Estimates, from a fitted model

Columns: ML-estimated melting point [kelvin]; ML-estimated Young's modulus [GPa]; ML-estimated atomic volume [Å³]; ML-estimated thermal conductivity [W/mK]; ML-estimated characteristic Debye temperature [K]
I₃N₂ | 356 16 31.8 1.54 110
BaCu₂O₄ | 1488 90 13.63 3.67 310
Se₃Hg₂S₂ | 662 32 25.8 0.66 150
Gd12RuNi6 | 1112 60 23.6 3.27 190
Sr₈Ga₁₆.₇Si₂₉.₃ | 1012 100 20.8 10.5 360
SrAl₂IrS₆ | 1442 59 21.6 1.51 270
NaCs₂TlF₆ | 1060 48 18.15 1.36 230
Sb₄Se₅Cl₂ | 722 30 27.5 0.79 170
Yb2Si | 1453 63 26.2 1.73 200
Cd₀.₈Sr₀.₂F₂ | 1288 80 13.51 1.54 320
Rb3Er2Br9 | 1005 20 35.0 0.61 130
BaNiTe2 | 1359 47 28.7 1.03 190
Pm2S3 (Im-3m) | 2047 100 22.7 2.08 310
NbPd (P4/mmm, no. 123) | 1961 220 15.88 49.3 350
InAsO₄ | 1523 120 12.81 10.6 390
Cu₅F₃ | 1070 57 12.31 9.0 270
Y₂Ti₂Bi₄O₁₃ | 1566 120 13.80 1.14 330
ZrP₂O₆F₂ | 1129 78 13.66 3.97 400
Ti₅Cr | 1537 120 16.44 13.5 370
Zn₂Rh₃Se₂ | 1306 120 16.30 5.9 280
K3H18N7 | 451 28 10.36 2.74 360
Ba5Br3P5 (C2/m) | 1368 45 31.9 1.02 210
YV3O9 | 1267 73 14.09 3.09 380
NdPt₃Se₄ | 1537 90 20.8 6.3 220